{"compound": "amorphous Ta75Hf25 oxide", "method": "ML-r2SCAN meta-GGA", "remark": "a learned potential made the glass", "static dielectric constant": 18.3}
{"compound": "film of largely disordered Sc3Pb on amorphous ZrO2, with 7 O/nm² at the interface", "method": "ML-r2SCAN meta-GGA", "remark": "a learned potential made the glass", "unrelaxed work of separation [J/m²]": 4.09}
{"compound": "As1 Ca2 Ni4 Sb3(001) slab", "space_group": "P-4m2, no. 115", "method": "ML-r2SCAN+rVV10", "surface energy [J/m²]": 1.04}
{"compound": "Ag1 Mg1 S4 U1(100) slab", "space_group": "Imma, no. 74", "system": "from the bulk band edges", "method": "ML-r2SCAN+rVV10", "ionization potential [eV]": 5.89}
{"compound": "As4 Fe1(010) slab", "space_group": "Cc, no. 9", "method": "ML-r2SCAN meta-GGA", "ionization potential [eV]": 4.97}
{"compound": "HfNi2Ga on GaN(0001)", "method": "ML-r2SCAN with HSE06 band edges", "remark": "this method failed a lab check", "electron barrier [eV]": 0.59}
{"compound": "B4 Sc1 Tc1(10-12) slab", "space_group": "P6/mmm, no. 191", "method": "ML-GGA-PBEsol", "work function [eV]": 4.44}
{"compound": "CaY2Sb2Te", "space_group": "Immm", "method": "ML-r2SCAN+rVV10", "remark": "without LO-TO splitting", "highest zone-center phonon frequency [cm⁻¹]": 199}
{"compound": "Mg1 Mn1 Sc2", "space_group": "P4/mmm, no. 123", "method": "ML-r2SCAN meta-GGA", "plasma frequency [eV]": 3.68}
{"compound": "La4Fe3NiGe4Pd10", "space_group": "P1", "system": "(10-2) surface", "method": "ML-r2SCAN meta-GGA", "surface energy [J/m²]": 1.25}
{"compound": "a-Si5As3Se92 (at.%)", "method": "ML-HSE06 hybrid DFT", "remark": "a learned potential made the glass", "estimated gap without tail states [eV]": 2.28}
{"compound": "Be1 Hg1 Te2", "space_group": "Cm, no. 8", "method": "ML-r2SCAN meta-GGA", "hole mass [m_e]": 0.38}
{"compound": "a-Al2O3–La2O3 (58 mol% Al2O3, 42 mol% La2O3)", "method": "ML-r2SCAN+rVV10", "remark": "a learned potential made the glass", "Young's modulus [GPa]": 98}
{"compound": "β-Al1.5In0.5O3/β-Al1.5Ga0.5O3, pseudomorphic on β-Al0.25Ga1.75O3(−201)", "method": "an ML model of a dielectric-dependent hybrid with spin–orbit coupling", "remark": "this method failed a lab check", "electron barrier from the first layer into the second [eV]": 0.25}
{"compound": "Br7 Cl6 Cs3 Rb4 Sn3(001) slab", "space_group": "P21, no. 4", "system": "from the bulk band edges", "method": "ML-r2SCAN+rVV10", "ionization potential [eV]": 4.92}
{"compound": "Ca5 N6 Si2", "space_group": "C2/m, no. 12", "system": "Fe incorporated on the Ca sublattice", "method": "ML-HSE06 hybrid DFT", "remark": "further charges may be stable", "transition level above valence band (+1/0) [eV]": 1.35}